Surrogate-model predictions

Cu2CdGeSe4(001) covered by ZrS(001)
functional: ML-r²SCAN+rVV10
remark: this method failed a lab check: work of separation
work of separation: 0.44 J/m²

Fm-3m DyH2(111) on I4/mmm La2O2Te(101)
functional: ML-r²SCAN+rVV10
remark: this method failed a lab check: work of separation
work of separation: 0.68 J/m²

Ca2Sn(001) covered by ZrGe2(001)
functional: ML-r²SCAN+rVV10
remark: this method failed a lab check: work of separation
work of separation: 1.42 J/m²

cubic C(111) covered by PrH2(111)
functional: ML-r²SCAN+rVV10
remark: this method failed a lab check: work of separation
work of separation: 3.56 J/m²

La(001) on B-ended AlB2(0001) (aluminium diboride structure)
functional: ML-r²SCAN+rVV10
remark: this method has passed no lab check, and failed one on pairs that react
work of separation: 3.55 J/m²

Li(110)/Ti-terminated Ti2SnC(0001) interface
functional: ML-r²SCAN+rVV10
remark: this method has passed no lab check, and failed one on pairs that react
work of separation: 2.04 J/m²

Pnnm PtGe2(110) on Pm-3m ScRh3(100)
functional: ML-r²SCAN+rVV10
work of separation: 3.89 J/m²

RuAl(110)/Hf-terminated SrHfO3(010) interface
functional: ML-r²SCAN+rVV10
remark: this method failed a lab check: a work of adhesion's change between two substrates
work of separation: 1.56 J/m²

SrMg2Bi2(0001) covered by TiGe2(010)
functional: ML-r²SCAN+rVV10
remark: this method failed a lab check: work of separation
work of separation: 1.22 J/m²

Ta2C(10-10) covered by ZrPtGe(101)
functional: ML-r²SCAN+rVV10
work of separation: 4.34 J/m²

Pd4Se(110) covered by TaRu(101)
functional: ML-r²SCAN+rVV10
work of separation: 4.68 J/m²

TaGe2(10-10) covered by PtAl(110)
functional: ML-r²SCAN+rVV10
work of separation: 3.45 J/m²